{"compound": "LaRh3/6H-SiC(0001) interface", "method": "ML-r2SCAN with HSE06 band edges", "remark": "this method failed a lab check", "n-type Schottky barrier height [eV]": 1.2}
{"compound": "Ta/AlN(0001) interface", "method": "ML-r2SCAN with HSE06 band edges", "remark": "this method failed a lab check", "n-type Schottky barrier height [eV]": 2.8}